Surrogate-model predictions

Compound  Theory  Remark  Result
Ag (110)/Fe (111) interface  ML-estimated r2SCAN+rVV10  -  work of separation (WoS) 2.52 J m⁻²
PtCoO2 (01-12)/Ni (100) interface  ML-estimated r2SCAN+rVV10  -  work of separation (WoS) 3.22 J m⁻²
Na(110) on VN(001) (rock salt structure)  ML-estimated r2SCAN+rVV10  this method has passed no lab check, and failed one on pairs that react  interfacial cleavage energy 0.91 J m⁻²
HoMg (100)/WP2 (010) interface  ML-estimated r2SCAN+rVV10  -  work of separation (WoS) 3.53 J m⁻²
NbTe2 (20-1)/NiAl (110) interface  ML-estimated r2SCAN+rVV10  -  work of separation (WoS) 0.94 J m⁻²
CaO (110) covered by RuAl (110)  ML-estimated r2SCAN+rVV10  this method failed a lab check: a work of adhesion's change between two substrates  interfacial cleavage energy 1.62 J m⁻²
Pnma BiCuS2(001) on F-43m GaSb(100)  ML-estimated r2SCAN+rVV10  -  work of separation (WoS) 0.47 J m⁻²
Ca (111)/TiAl (101) interface  ML-estimated r2SCAN+rVV10  -  work of separation (WoS) 1.96 J m⁻²
ThSiO4 (110)/Sr2Si (100) interface  ML-estimated r2SCAN+rVV10  -  work of separation (WoS) 0.91 J m⁻²
AgAlO2 (10-10)/Ba2CaWO6 (001) interface  ML-estimated r2SCAN+rVV10  -  work of separation (WoS) 0.68 J m⁻²
Ir (111)/HoRh (111) interface  ML-estimated r2SCAN+rVV10  -  work of separation (WoS) 4.17 J m⁻²
Ti (0001)/VTc (111) interface  ML-estimated r2SCAN+rVV10  -  work of separation (WoS) 5.32 J m⁻²
GeF2 (011)/NaF (100) interface  ML-estimated r2SCAN+rVV10  -  work of separation (WoS) 0.39 J m⁻²
ZnF2 (110) covered by Au (111)  ML-estimated r2SCAN+rVV10  this method failed a lab check: a work of adhesion's change between two substrates  interfacial cleavage energy 0.47 J m⁻²
Cu (110)/PtGe2 (101) interface  ML-estimated r2SCAN+rVV10  -  work of separation (WoS) 2.49 J m⁻²
Ti (10-11)/AgGaSe2 (110) interface  ML-estimated r2SCAN+rVV10  this method failed a lab check: work of separation  work of separation (WoS) 2.88 J m⁻²
In (101)/KDyS2 (10-14) interface  ML-estimated r2SCAN+rVV10  this method failed a lab check: work of separation  work of separation (WoS) 0.58 J m⁻²
I-4 Zr3Te(100) on Pnma PtGe(001)  ML-estimated r2SCAN+rVV10  -  work of separation (WoS) 3.14 J m⁻²
Pm-3m NiAl(110) on Fd-3m Lu2Ti2O7(110)  ML-estimated r2SCAN+rVV10  this method failed a lab check: work of separation  work of separation (WoS) 0.91 J m⁻²
FePt (101)/Mg2Sn (110) interface  ML-estimated r2SCAN+rVV10  this method failed a lab check: work of separation  work of separation (WoS) 2.48 J m⁻²
YP (100)/Si2N2O (110) interface  ML-estimated r2SCAN+rVV10  this method failed a lab check: work of separation  work of separation (WoS) 1.14 J m⁻²
Ba4Sb2O (001)/MgSe (100) interface  ML-estimated r2SCAN+rVV10  -  work of separation (WoS) 0.54 J m⁻²
NbRuSb (110)/As2Se3 (010) interface  ML-estimated r2SCAN+rVV10  -  work of separation (WoS) 1.31 J m⁻²
ScNi2 (111)/MgPSe3 (0001) interface  ML-estimated r2SCAN+rVV10  this method failed a lab check: work of separation  work of separation (WoS) 2.54 J m⁻²
Al(111) on Bi2O3(010) (bismite structure)  ML-estimated r2SCAN+rVV10  this method failed a lab check: a work of adhesion's change between two substrates  interfacial cleavage energy 0.97 J m⁻²
Mo2N (001)/Ta3B2 (110) interface  ML-estimated r2SCAN+rVV10  -  work of separation (WoS) 4.44 J m⁻²
Pm-3m TiIr3(110) on Cmcm SrSn(111)  ML-estimated r2SCAN+rVV10  -  work of separation (WoS) 3.07 J m⁻²
Fm-3m LaTe(100) on I41/amd Zr9S2(001)  ML-estimated r2SCAN+rVV10  -  work of separation (WoS) 1.58 J m⁻²
NdOBr (001)/CaSe (100) interface  ML-estimated r2SCAN+rVV10  -  work of separation (WoS) 0.51 J m⁻²
Ni3N (11-21)/TlF3 (010) interface  ML-estimated r2SCAN+rVV10  this method failed a lab check: work of separation  work of separation (WoS) 1.94 J m⁻²
KNdTe2 (10-14)/Ba2ZnAs2 (010) interface  ML-estimated r2SCAN+rVV10  -  work of separation (WoS) 0.64 J m⁻²
Hf-ended SrHfO3 (010) covered by Pd (111)  ML-estimated r2SCAN+rVV10  this method failed a lab check: a work of adhesion's change between two substrates  interfacial cleavage energy 1.47 J m⁻²